Machine-learning estimates for known or invented materials (not simulated directly).

tetragonal AlZn3Ga4Co4 (I4/mmm, No. 139) by ML-r2SCAN meta-GGA -> ΔH_f -0.1 eV atom⁻¹
trigonal SrGeAs2O6 (P-3m1, No. 164) by ML-HSE06 hybrid DFT -> ΔH_f -1.7 eV atom⁻¹
V3Pd3N (Fd-3m) by ML-r2SCAN meta-GGA -> ΔH_f -0.5 eV atom⁻¹
tetragonal RuGaSn2Bi4 (I-42m, No. 121) by ML-r2SCAN+rVV10 -> ΔH_f 0.1 eV atom⁻¹